Surrogate-model predictions

{"compound": "fcc Pt (100)/orthorhombic PtGe₂ (010) interface", "method": "ML-predicted r2SCAN+rVV10", "work of separation per unit area [J m-2]": 3.66}
{"compound": "cubic GaSb (110)/cubic KBr (100) interface", "method": "ML-predicted r2SCAN+rVV10", "work of separation per unit area [J m-2]": 0.16}
{"compound": "body-centered tetragonal In (001)/rhombohedral RbSmSe₂ (10-11) interface", "method": "ML-predicted r2SCAN+rVV10", "remark": "this method failed a lab check: work of separation", "work of separation per unit area [J m-2]": 0.38}
{"compound": "TiN(001) on Y2Si2O7(110) (thortveitite structure)", "method": "ML-predicted r2SCAN+rVV10", "remark": "this method failed a lab check: a work of adhesion's change between two substrates", "interface separation energy [J m-2]": 0.95}